# A fitted model's guesses for materials that may not exist (not simulated directly)

compound & symmetry & system & functional & remark & result \\
\hline
Ba2Fe2BAsO9 & Pc & (010) surface & ML-r2SCAN & - & surface formation energy 0.82 J m⁻² \\
monoclinic hafnium tungstate (HfW2O8) & C2/c, no. 15 & - & ML-DD-r²SCANH with spin-orbit coupling & - & estimated E_gap 5.82 eV \\
CaAg2ZrF8 & Pmmm & - & ML-r2SCAN & - & estimated E_gap 2.92 eV \\
Rb2LaCl5 & Pnma & at 300 K & ML-r2SCAN & - & k_L (no isotope scattering) 0.59 W/mK \\
SiO2(001) [I-42d]/Ca2Ge(100) interface & - & - & ML-r²SCAN+rVV10 with HSE06 band edges & - & VBM of SiO2 relative to Ca2Ge -5.82 eV \\
film of MoC(10-11) on BaO(100) & - & - & ML-r²SCAN+rVV10 with HSE06 band edges & this method failed a lab check & electron Schottky barrier 0.25 eV \\
crystalline Ti3ReN4–ZrO2 interface & - & - & ML-r2SCAN & a learned potential made the glass; this method failed a lab check & EWF 3.70 eV \\
rhombohedral bismuth trifluoride (BiF3) & R-3c, no. 167 & F-site vacancy & ML-r²SCAN with HSE06 band edges & further charges may be stable & donor level (+1/0) above E_v 3.69 eV \\
Pd(111) deposited on K-terminated KMgF3(001) & - & - & ML-r²SCAN+rVV10 with HSE06 band edges & - & electron Schottky barrier 5.92 eV \\
orthorhombic Y5Cr2C7 & Cmmm, no. 65 & (2 2 1) facet & ML-r2SCAN & - & E_ads(H) from r2SCAN -1.18 eV \\
orthorhombic niobium oxyphosphate (NbO(PO4)) & C222_1, no. 20 & neutral P-site vacancy, phosphorus-rich environment & ML-r2SCAN & - & defect formation energy 12.42 eV \\
Ba3AsI2 & C2/m & - & ML-r²SCAN+rVV10 & - & estimated E_gap 0.00 eV \\
rhombohedral BiMg2GaO6 & R3, no. 146 & - & ML-r²SCAN+U & - & enthalpy of formation -2.08 eV atom⁻¹ \\
hexagonal LaNiAsO6 & P6_322, no. 182 & - & ML-r2SCAN & - & electron band mass 3.7 m_e \\
trigonal BaMgScNb3Pt2O12 & P-31m, no. 162 & - & ML-r2SCAN & without LO-TO splitting & highest optical phonon frequency at Γ 815 cm-1 \\
trigonal Y4InN5 & P3m1, no. 156 & vacancy-mediated N self-diffusion, path: the easiest & ML-r²SCAN on a learned potential's paths & - & activation barrier for hopping 1.65 eV \\
orthorhombic Bi2La4O9 & Pbam, no. 55 & - & ML-PBEsol & - & enthalpy of formation -2.71 eV atom⁻¹ \\
amorphous 68.3ZrO2–19.8Ta2O5–12SiO2 (mol%) & - & - & ML-r²SCAN with HSE06's shift & a learned potential made the glass; this method failed a lab check & estimated optical band gap E_g from the Tauc plot 4.92 eV \\
hexagonal Hf4Zr2Mn2PdN9 & P-62m, no. 189 & - & ML-r²SCAN+rVV10 & - & rigidity modulus 92 GPa \\
amorphous Ti55Si45 oxynitride with 50% N & - & - & ML-r²SCAN+rVV10 & a learned potential made the glass & Young's modulus 150 GPa \\
Fd-3m PrMg2(110) on Pnma MoO3(100) & - & - & ML-r²SCAN+rVV10 with HSE06 band edges & this method failed a lab check; 4f levels left out & electron Schottky barrier 0.09 eV \\
Ba2InSnS4Cl & I4mm & (100) surface & ML-r²SCAN+rVV10 & - & surface formation energy 0.47 J m⁻² \\
Fe3Ir–HfSiO4 interface & - & - & ML-r2SCAN & a learned potential made the glass; this method failed a lab check & EWF 4.58 eV \\
amorphous SiO2/HfO2 with an oxide layer of 50% Tm and 50% W & - & - & ML-r2SCAN & a learned potential made the glass; this method failed a lab check; the HfO2 is largely crystalline & threshold-voltage change (ΔV_TH) -0.120 V \\